Machine-learning estimates, not calculations

Crystal	Symmetry	System	Method	Remark	Result
HfO2 (hafnia)	Pca2_1	phosphorus-iron pair (P_{Hf}–Fe_{i})	ML-HSE06 hybrid DFT	shallow levels aren't counted	(2+/+) charge transition level above the VBM 3.3 eV
4H-silicon carbide	P6_3mc	chlorine-fluorine pair (Cl_{C}–F_{Si})	estimated HSE06 hybrid DFT	-	binding energy (positive = bound) for Cl_{C}••• + F_{Si}• -> (Cl_{C}–F_{Si})•••• 0.94 eV